About these data: all values are estimated by a machine-learned model of the named method and are neither calculated nor measured. Some random noise has been added.

For interstitial Pt paired with one Zr atom in an interstitial position at nearest-neighbour distance in zircon, ZrSiO4, the neutral-pair binding energy (positive when the pair is more stable than its separate neutral parts) at the estimated HSE06 level of theory is 2.4 eV.
In this work, the neutral complex binding energy for the 1NN complex of S at a site normally held by O with a single vanadium interstitial in zircon, ZrSiO4 at the estimated HSE06 level is about 0.3 eV.
When a single Cr interstitial in the first coordination shell of substitutional F on the O site in anatase TiO2 is treated with estimated HSE06, the binding energy (neutral pair relative to its separate neutral parts, positive if bound) is about 0.0 eV.
We consider the 1NN complex of Li at a site normally held by Zr with Y at a site normally held by Zr in monoclinic ZrO2, for which the estimated HSE06 neutral-pair binding energy (positive when the pair is more stable than its separate neutral parts) is -0.7 eV.
In the estimated HSE06 description of Ta at an interstitial site next to substitutional Co on the Mo site in bulk 2H-MoS2, the binding energy (neutral pair relative to its separate neutral parts, positive if bound) is 4.6 eV.
System: GaAs containing the As vacancy and Cr at an interstitial site as nearest neighbours (remark: all defects neutral); functional: estimated HSE06; pair binding energy: 2.51 eV.
